Machine-learning estimates, not calculations

At the ML-estimated r2SCAN+rVV10 level, a NiSb2 (010) [Pnnm]/MoO3 (100) [Pnma] stack (remark: this method failed a lab check: work of separation) shows a work of separation W_sep of 0.32 J m⁻².
According to ML-estimated r2SCAN+rVV10, a BaF2 (111) [Fm-3m]/SrCl2 (111) [Fm-3m] stack has a work of separation W_sep of 0.37 J m⁻².
At the ML-estimated r2SCAN+rVV10 level, a LaCu2 (10-11) [P6/mmm]/NdTe (100) [Fm-3m] stack shows a work of separation W_sep of 1.31 J m⁻².
At the ML-estimated r2SCAN+rVV10 level, CuAu(101) on TiB(210) (FeB structure) (remark: this method has passed no lab check, and failed one on pairs that react) shows a work of separation W_sep of 3.32 J m⁻².
According to ML-estimated r2SCAN+rVV10, a TiAl3 (101) [I4/mmm]/LuNbO4 (010) [C2/c] stack (remark: this method failed a lab check: work of separation) has a work of separation W_sep of 1.43 J m⁻².
According to ML-estimated r2SCAN+rVV10, a MnBi (10-10) [P63/mmc]/TbTe (100) [Fm-3m] stack has a work of separation W_sep of 0.85 J m⁻².
According to ML-estimated r2SCAN+rVV10, a PbS (100) [Fm-3m]/AlSb (100) [F-43m] stack has a work of separation W_sep of 0.83 J m⁻².
According to ML-estimated r2SCAN+rVV10, Im-3m Nb(111) on P213 CoSi(111) has a work of separation W_sep of 4.51 J m⁻².
According to ML-estimated r2SCAN+rVV10, a Pt2Ge (10-10) [P-62m]/Co (100) [Fm-3m] stack has a work of separation W_sep of 4.1 J m⁻².
At the ML-estimated r2SCAN+rVV10 level, a Nb (100) [Im-3m]/TaSi2 (10-10) [P6422] stack shows a work of separation W_sep of 4.83 J m⁻².
According to ML-estimated r2SCAN+rVV10, a Ni3B (001) [Pnma]/Rh (100) [Fm-3m] stack has a work of separation W_sep of 5.08 J m⁻².
According to ML-estimated r2SCAN+rVV10, a Sr2NI (10-14) [R-3m]/OsAl2 (110) [I4/mmm] stack has a work of separation W_sep of 1.16 J m⁻².
According to ML-estimated r2SCAN+rVV10, a NdGa2 (10-11) [P6/mmm]/Fe (110) [Im-3m] stack has a work of separation W_sep of 3.24 J m⁻².
According to ML-estimated r2SCAN+rVV10, R-3m LiPb(01-12) on Fm-3m Cu(111) has a work of separation W_sep of 1.81 J m⁻².
According to ML-estimated r2SCAN+rVV10, a Re (10-10) [P63/mmc]/Cs2S3 (110) [Cmc21] stack (remark: this method failed a lab check: work of separation) has a work of separation W_sep of 1.22 J m⁻².
At the ML-estimated r2SCAN+rVV10 level, a Th (100) [Fm-3m]/ScRh3 (100) [Pm-3m] stack shows a work of separation W_sep of 4.81 J m⁻².
According to ML-estimated r2SCAN+rVV10, a LuPd (100) [Pm-3m]/TiS2 (0001) [P-3m1] stack (remark: this method failed a lab check: work of separation) has a work of separation W_sep of 3.3 J m⁻².
At the ML-estimated r2SCAN+rVV10 level, R-3m RbDyS2(10-11) on I-42d AgGaS2(110) shows a work of separation W_sep of 0.57 J m⁻².
At the ML-estimated r2SCAN+rVV10 level, R-3m Sb(0001) on P63/mmc CrSb(10-10) shows a work of separation W_sep of 0.74 J m⁻².
According to ML-estimated r2SCAN+rVV10, a PdCoO2 (0001) [R-3m]/Mg (10-10) [P63/mmc] stack has a work of separation W_sep of 4.67 J m⁻².
At the ML-estimated r2SCAN+rVV10 level, Fm-3m LaTe(100) on I4/mcm TiSb2(101) shows a work of separation W_sep of 1.22 J m⁻².
At the ML-estimated r2SCAN+rVV10 level, a MnIr (112) [P4/mmm]/BiOCl (001) [P4/nmm] stack (remark: this method failed a lab check: work of separation) shows a work of separation W_sep of 0.71 J m⁻².
According to ML-estimated r2SCAN+rVV10, a Tb (10-10) [P63/mmc]/SrAg5 (10-10) [P6/mmm] stack has a work of separation W_sep of 2.25 J m⁻².
According to ML-estimated r2SCAN+rVV10, R-3m Sb(0001) on P-421m BaSe3(101) (remark: this method failed a lab check: work of separation) has a work of separation W_sep of 0.37 J m⁻².